GaAsP (P content 62.5%)/GaAsP (P content 87.5%) heterojunction, strained to InP (001) by ML-HSE06+SOC (remark: this method failed a lab check) -> conduction band discontinuity ΔEc (positive if higher in GaAs0.125P0.875) -0.07 eV
Si0.59375Ge0.28125Sn0.125/Si heterojunction, strained to Cd0.625Mg0.375S (110) by ML-HSE06+SOC (remark: this method failed a lab check) -> conduction band discontinuity ΔEc (positive if higher in Si) -0.26 eV
InGaP (In content 75%)/Zn0.8125Cd0.1875Se0.5625Te0.4375 heterojunction, strained to Zn0.75Cd0.25Se (001) by ML-HSE06+SOC (remark: this method failed a lab check) -> conduction band discontinuity ΔEc (positive if higher in Zn0.8125Cd0.1875Se0.5625Te0.4375) 0.35 eV
InGaAs (In content 50%)/InGaAs (In content 25%) heterojunction, strained to In0.75Al0.25As (001) by ML-HSE06+SOC (remark: this method failed a lab check) -> conduction band discontinuity ΔEc (positive if higher in In0.25Ga0.75As) 0.04 eV
InP/AlGaAs (Al content 81.25%) heterojunction, strained to GaAs (001) by ML-HSE06+SOC (remark: this method failed a lab check) -> conduction band discontinuity ΔEc (positive if higher in Al0.8125Ga0.1875As) 0.40 eV
HgZnTe (Hg content 62.5%)/Hg0.4375Cd0.5625S0.375Te0.625 heterojunction, strained to MgS0.125Se0.0625Te0.8125 (001) by ML-HSE06+SOC (remark: this method failed a lab check) -> conduction band discontinuity ΔEc (positive if higher in Hg0.4375Cd0.5625S0.375Te0.625) -0.20 eV
SiGe (Ge content 87.5%)/AlAsSb (Sb content 62.5%) heterojunction, strained to In0.5625Ga0.4375As (110) by ML-HSE06+SOC (remark: this method failed a lab check) -> conduction band discontinuity ΔEc (positive if higher in AlAs0.375Sb0.625) 0.68 eV
In0.3125Al0.6875As0.1875Sb0.8125/InGaAs (In content 87.5%) heterojunction, strained to GaAs0.125Sb0.875 (001) by ML-HSE06+SOC (remark: this method failed a lab check) -> conduction band discontinuity ΔEc (positive if higher in In0.875Ga0.125As) -1.33 eV
InAs/In0.375Ga0.625As0.9375P0.0625 on InP(001) by ML-HSE06+SOC (remark: this method failed a lab check) -> conduction band discontinuity ΔEc (positive if higher in In0.375Ga0.625As0.9375P0.0625) 0.21 eV
Sn/InAlP (In content 12.5%) heterojunction, strained to GaAs (001) by ML-HSE06+SOC (remark: this method failed a lab check) -> conduction band discontinuity ΔEc (positive if higher in In0.125Al0.875P) -0.22 eV
Ge0.9375Sn0.0625/Si0.8125Ge0.1875 on GaAs(001) by ML-HSE06+SOC (remark: this method failed a lab check) -> conduction band discontinuity ΔEc (positive if higher in Si0.8125Ge0.1875) -0.51 eV
In0.9375Ga0.0625As/Al0.25Ga0.75Sb on In0.125Ga0.875Sb(001) by ML-HSE06+SOC (remark: this method failed a lab check) -> conduction band discontinuity ΔEc (positive if higher in Al0.25Ga0.75Sb) 1.06 eV
InGaAs (In content 68.75%)/InGaAs (In content 62.5%) heterojunction, strained to Ge (110) by ML-HSE06+SOC (remark: this method failed a lab check) -> conduction band discontinuity ΔEc (positive if higher in In0.625Ga0.375As) 0.03 eV
GaAsSb (Sb content 62.5%)/GaAsSb (Sb content 56.25%) heterojunction, strained to InP (001) by ML-HSE06+SOC (remark: this method failed a lab check) -> conduction band discontinuity ΔEc (positive if higher in GaAs0.4375Sb0.5625) -0.03 eV
InGaAs (In content 75%)/InAlAs (In content 93.75%) heterojunction, strained to InP (001) by ML-HSE06+SOC (remark: this method failed a lab check) -> conduction band discontinuity ΔEc (positive if higher in In0.9375Al0.0625As) 0.04 eV
AlGaN (Al content 50%)/CdZnO (Cd content 25%) heterojunction, strained to ZnO (0001) by ML-HSE06+SOC (remark: this method failed a lab check) -> conduction band discontinuity ΔEc (positive if higher in Cd0.25Zn0.75O) -1.40 eV
In0.0625Al0.875Ga0.0625P/In0.1875Ga0.8125P on GaP(001) by ML-HSE06+SOC (remark: this method failed a lab check) -> conduction band discontinuity ΔEc (positive if higher in In0.1875Ga0.8125P) 0.47 eV
AlGaAs (Al content 25%)/GaAs heterojunction, strained to GaAs (110) by ML-HSE06+SOC (remark: this method failed a lab check) -> conduction band discontinuity ΔEc (positive if higher in GaAs) -0.18 eV
Cd0.125Mg0.875Se0.875Te0.125/AlGaAs (Al content 75%) heterojunction, strained to InP (001) by ML-HSE06+SOC (remark: this method failed a lab check) -> conduction band discontinuity ΔEc (positive if higher in Al0.75Ga0.25As) -0.01 eV
In0.625Al0.125Ga0.25P/Al0.5625Ga0.4375P0.3125Sb0.6875 heterojunction, strained to InP (001) by ML-HSE06+SOC (remark: this method failed a lab check) -> conduction band discontinuity ΔEc (positive if higher in Al0.5625Ga0.4375P0.3125Sb0.6875) 0.41 eV
AlGaAs (Al content 18.75%)/ZnSSe (Se content 75%) heterojunction, strained to GaAs (001) by ML-HSE06+SOC (remark: this method failed a lab check) -> conduction band discontinuity ΔEc (positive if higher in ZnS0.25Se0.75) -0.04 eV
GaPSb (Sb content 18.75%)/In0.0625Ga0.9375P0.3125Sb0.6875 heterojunction, strained to Ge (110) by ML-HSE06+SOC (remark: this method failed a lab check) -> conduction band discontinuity ΔEc (positive if higher in In0.0625Ga0.9375P0.3125Sb0.6875) -0.23 eV
HgZnS (Hg content 62.5%)/InGaP (In content 75%) heterojunction, strained to In0.4375Ga0.5625As (001) by ML-HSE06+SOC (remark: this method failed a lab check) -> conduction band discontinuity ΔEc (positive if higher in In0.75Ga0.25P) 0.71 eV
GaN/In0.375Al0.1875Ga0.4375N heterojunction, strained to ZnO (0001) by ML-HSE06+SOC (remark: this method failed a lab check) -> conduction band discontinuity ΔEc (positive if higher in In0.375Al0.1875Ga0.4375N) -0.67 eV